A fitted model's guesses for possibly hypothetical materials.

With ML-r²SCAN, we obtain for Ba2MgPt4Ge3 (space group P-4m2) a plasma frequency of 4.09 eV.
With ML-r²SCAN, we obtain for Te₃W₂ (space group C2/m, No. 12) a plasma frequency of 1.36 eV.
Calculations on Rh4Ir3Zn (space group C2/m) with ML-r²SCAN yield a plasma frequency of 4.79 eV.
Calculations on GaZr4Se8 (space group R-3m) with ML-r²SCAN yield a plasma frequency of 2.12 eV.